# ML estimates for real and hypothetical materials (not first-principles results)

ML-r²SCAN+rVV10 run on Ca12Sb3AsCl12 [No. 33] finished: effective mass of a hole (m*_h) = 0.8 m_e
ML-r²SCAN+rVV10 run on ordered ZnTe0.2S0.8 [No. 160] finished: effective mass of a hole (m*_h) = 0.5 m_e
ML-r²SCAN+rVV10 run on Sr4As2Po [I41/amd] finished: effective mass of a hole (m*_h) = 1.8 m_e
ML-r²SCAN+U run on FeMnF6 [No. 148] finished: effective mass of a hole (m*_h) = 2.5 m_e
ML-DFT (r2SCAN) run on Ba3InCl3F6 [No. 176] finished: effective mass of a hole (m*_h) = 6 m_e
ML-r²SCAN+rVV10 run on Ba4La3SnSe3S7 [P1] finished: effective mass of a hole (m*_h) = 6 m_e
ML-r²SCAN+rVV10 run on C20H16MgN6O10 [No. 2] finished: effective mass of a hole (m*_h) = 13 m_e
ML-r²SCAN+rVV10 run on Bi2Sn6Se9 [No. 63] finished: effective mass of a hole (m*_h) = 0.24 m_e
ML-r²SCAN+U run on BaMgMnF7 [No. 14] finished: effective mass of a hole (m*_h) = 17 m_e
ML-r²SCAN+rVV10 run on C32H32Br2N4Pd [No. 2] finished: effective mass of a hole (m*_h) = 16 m_e
ML-DFT (r2SCAN) run on Ag2V2Te3 [P63/mmc] finished: effective mass of a hole (m*_h) = 1.6 m_e
ML-DFT (r2SCAN) run on MgGa2TeO6 [No. 15] finished: effective mass of a hole (m*_h) = 4 m_e
ML-r²SCAN+rVV10 run on Al3CdSnTe9As11 [No. 9] finished: effective mass of a hole (m*_h) = 1.0 m_e
ML-DFT (r2SCAN) run on Gd2VCoO7 [No. 164] finished: effective mass of a hole (m*_h) = 3 m_e
ML-DFT (r2SCAN) run on TiV4O12 [P213] finished: effective mass of a hole (m*_h) = 8 m_e
ML-DFT (r2SCAN) run on Cs2AuH5 [No. 107] finished: effective mass of a hole (m*_h) = 1.1 m_e
ML-DFT (r2SCAN) run on CsTl3PbO6 [No. 38] finished: effective mass of a hole (m*_h) = 2.1 m_e
ML-r²SCAN+rVV10 run on C21H13BF2N2S [No. 2] finished: effective mass of a hole (m*_h) = 6 m_e
ML-r²SCAN+rVV10 run on FrSeH [No. 11] finished: effective mass of a hole (m*_h) = 1.3 m_e
ML-r²SCAN+rVV10 run on ordered Cs0.5Na0.5MgSb [No. 99] finished: effective mass of a hole (m*_h) = 0.6 m_e
ML-DFT (r2SCAN) run on GdAu3O6 [No. 148] finished: effective mass of a hole (m*_h) = 3.2 m_e
ML-r²SCAN+rVV10 run on C10H10Cl4I2N2O2U [No. 12] finished: effective mass of a hole (m*_h) = 7 m_e
ML-DFT (r2SCAN) run on ErCrSiClO6 [No. 12] finished: effective mass of a hole (m*_h) = 4 m_e
ML-r²SCAN+rVV10 run on CdBiH12Pb3O10 [No. 19] finished: effective mass of a hole (m*_h) = 4 m_e